{"compound": "Ti6Nb3SnC7", "space_group": "Pm-3m", "method": "ML-DFT-r2SCAN", "transverse wave speed c_T [km s⁻¹]": 4.89}
{"compound": "Ba3Pd2S", "space_group": "P63/mmc", "system": "In-on-Ba substitution, under the most favorable growth conditions for the defect", "method": "ML-r2SCAN+rVV10 with HSE06 band edges", "remark": "further charges may be stable", "formation energy (charge -1, Fermi level at VBM) [eV]": 2.00}
{"compound": "Ba2YRuPt", "space_group": "R3m", "method": "ML-DFT-r2SCAN", "C_abs/V of a small sphere in water (700–1350 nm) [μm²/μm³]": 6.81}
{"compound": "Sr2Pd3AsP2", "space_group": "Immm", "method": "ML-DFT-r2SCAN", "C_abs/V of a small sphere in water (700–1350 nm) [μm²/μm³]": 9.1}
{"compound": "Si14H15NO5", "space_group": "P1", "method": "ML-r2SCAN+rVV10", "predicted smallest direct band-gap energy E_g,dir [eV]": 2.63}
{"compound": "Ca10Fe15Ge8Ir5Pb12", "space_group": "C2/m", "method": "ML-DFT-r2SCAN", "second-order elastic constant C12 [GPa]": 49}
{"compound": "Ag2ZrTe3", "space_group": "C2/m", "system": "missing Zr atom, under the most favorable growth conditions for the defect", "method": "ML-r2SCAN+rVV10 with HSE06 band edges", "remark": "further charges may be stable", "formation energy (charge -1, Fermi level at VBM) [eV]": 1.98}
{"compound": "Pt(111)/Li3PO4(110)", "method": "ML-r2SCAN+rVV10", "remark": "this method failed a lab check", "work of adhesion W_ad (at most 2γ_metal) [J/m2]": 0.63}